Surrogate-model predictions for possibly hypothetical materials

ML-r2SCAN run on ordered Na₀.₅Li₁.₅HgO₂ (space group #6) finished: ε(0) = 7.6